Approximate values from a learned model for real and hypothetical materials (not simulated directly)

With ML-HSE06 + SOC, we obtain for the junction between Ge0.3125Si0.6875 and Sn0.125Ge0.875, strained to AlP (001) (remark: this method failed a lab check) an Ec(Ge0.875Sn0.125) - Ec(Si0.6875Ge0.3125) of 0.0 eV.
With ML-HSE06 + SOC, we obtain for GaN/In0.1875Al0.8125N on Al0.1875Ga0.8125N(0001) (remark: this method failed a lab check) an Ec(In0.1875Al0.8125N) - Ec(GaN) of 0.3 eV.
Calculations on InP/In0.125Al0.875As on GaAs(001) with ML-HSE06 + SOC (remark: this method failed a lab check) yield an Ec(In0.125Al0.875As) - Ec(InP) of 0.4 eV.
Calculations on the junction between InP0.8125As0.1875 and InP0.9375As0.0625, strained to In0.0625Ga0.9375Sb (001) with ML-HSE06 + SOC (remark: this method failed a lab check) yield an Ec(InAs0.0625P0.9375) - Ec(InAs0.1875P0.8125) of 0.1 eV.
Calculations on Zn0.3125Cd0.6875Se/In0.25Ga0.75As0.6875Sb0.3125 on InP(001) with ML-HSE06 + SOC (remark: this method failed a lab check) yield an Ec(In0.25Ga0.75As0.6875Sb0.3125) - Ec(Zn0.3125Cd0.6875Se) of 0.1 eV.
With ML-HSE06 + SOC, we obtain for the junction between GaSb and InP0.625As0.375, strained to Al0.3125Ga0.6875Sb (001) (remark: this method failed a lab check) an Ec(InAs0.375P0.625) - Ec(GaSb) of -0.6 eV.
Calculations on In0.25Al0.75As/Al0.3125Ga0.6875Sb on InP(001) with ML-HSE06 + SOC (remark: this method failed a lab check) yield an Ec(Al0.3125Ga0.6875Sb) - Ec(In0.25Al0.75As) of 0.2 eV.
Calculations on the junction between In0.375Al0.1875Ga0.4375As and Ga0.875In0.125As, strained to GaAs (001) with ML-HSE06 + SOC (remark: this method failed a lab check) yield an Ec(In0.125Ga0.875As) - Ec(In0.375Al0.1875Ga0.4375As) of 0.0 eV.
With ML-HSE06 + SOC, we obtain for the junction between Al0.125Ga0.875As0.8125P0.1875 and In0.5Al0.0625Ga0.4375As0.3125P0.6875, strained to GaAs (110) (remark: this method failed a lab check) an Ec(In0.5Al0.0625Ga0.4375As0.3125P0.6875) - Ec(Al0.125Ga0.875As0.8125P0.1875) of -0.1 eV.
With ML-HSE06 + SOC, we obtain for the junction between Ga0.75In0.25As and Al0.625Ga0.375As0.875P0.125, strained to GaAs (001) (remark: this method failed a lab check) an Ec(Al0.625Ga0.375As0.875P0.125) - Ec(In0.25Ga0.75As) of 0.5 eV.
Calculations on the junction between In0.375Al0.625As0.875Sb0.125 and Ga0.0625Al0.9375Sb, strained to Al0.5Ga0.5Sb (001) with ML-HSE06 + SOC (remark: this method failed a lab check) yield an Ec(Al0.9375Ga0.0625Sb) - Ec(In0.375Al0.625As0.875Sb0.125) of 0.7 eV.
Calculations on the junction between AlP and GaP0.125As0.875, strained to In0.0625Al0.9375P (001) with ML-HSE06 + SOC (remark: this method failed a lab check) yield an Ec(GaAs0.875P0.125) - Ec(AlP) of 0.6 eV.
With ML-HSE06 + SOC, we obtain for In0.125Ga0.875As/ZnSe on GaAs(110) (remark: this method failed a lab check) an Ec(ZnSe) - Ec(In0.125Ga0.875As) of 0.2 eV.
Calculations on Al0.875Ga0.125As/In0.4375Al0.5625As0.875Sb0.125 on InP(001) with ML-HSE06 + SOC (remark: this method failed a lab check) yield an Ec(In0.4375Al0.5625As0.875Sb0.125) - Ec(Al0.875Ga0.125As) of -0.1 eV.
With ML-HSE06 + SOC, we obtain for GaAs/In0.3125Al0.6875As on InAs0.5625P0.4375(001) (remark: this method failed a lab check) an Ec(In0.3125Al0.6875As) - Ec(GaAs) of 0.6 eV.
With ML-HSE06 + SOC, we obtain for the junction between Al0.9375Ga0.0625As0.375Sb0.625 and InAs, strained to GaSb (001) (remark: this method failed a lab check) an Ec(InAs) - Ec(Al0.9375Ga0.0625As0.375Sb0.625) of -1.2 eV.
Calculations on the junction between Ga0.0625Al0.9375As and Ge, strained to Si0.0625Ge0.9375 (001) with ML-HSE06 + SOC (remark: this method failed a lab check) yield an Ec(Ge) - Ec(Al0.9375Ga0.0625As) of 0.0 eV.
Calculations on the junction between In0.375Al0.5625Ga0.0625P and Ga0.9375Al0.0625As, strained to GaAs (001) with ML-HSE06 + SOC (remark: this method failed a lab check) yield an Ec(Al0.0625Ga0.9375As) - Ec(In0.375Al0.5625Ga0.0625P) of 0.0 eV.
Calculations on the junction between Al0.875In0.125N and Mg0.0625Cd0.125Zn0.8125O, strained to Mg0.0625Zn0.9375O (0001) with ML-HSE06 + SOC (remark: this method failed a lab check) yield an Ec(Mg0.0625Cd0.125Zn0.8125O) - Ec(In0.125Al0.875N) of -1.2 eV.
Calculations on the junction between Cd0.625Mg0.375S0.1875Se0.8125 and GaSb0.8125As0.1875, strained to InP (110) with ML-HSE06 + SOC (remark: this method failed a lab check) yield an Ec(GaAs0.1875Sb0.8125) - Ec(Cd0.625Mg0.375S0.1875Se0.8125) of 0.4 eV.
With ML-HSE06 + SOC, we obtain for the junction between Al0.75Ga0.25As0.5625Sb0.4375 and Al0.3125In0.6875P, strained to InP (001) (remark: this method failed a lab check) an Ec(In0.6875Al0.3125P) - Ec(Al0.75Ga0.25As0.5625Sb0.4375) of -0.3 eV.
With ML-HSE06 + SOC, we obtain for the junction between Ga0.1875Al0.8125P and AlP, strained to Al0.8125Ga0.1875P (110) (remark: this method failed a lab check) an Ec(AlP) - Ec(Al0.8125Ga0.1875P) of -0.1 eV.
Calculations on the junction between GaSb0.6875As0.3125 and In0.3125Al0.6875As0.625P0.375, strained to InP (001) with ML-HSE06 + SOC (remark: this method failed a lab check) yield an Ec(In0.3125Al0.6875As0.625P0.375) - Ec(GaAs0.3125Sb0.6875) of 0.1 eV.
With ML-HSE06 + SOC, we obtain for In0.6875Al0.3125P/AlAs0.1875P0.8125 on GaAs(001) (remark: this method failed a lab check) an Ec(AlAs0.1875P0.8125) - Ec(In0.6875Al0.3125P) of -0.5 eV.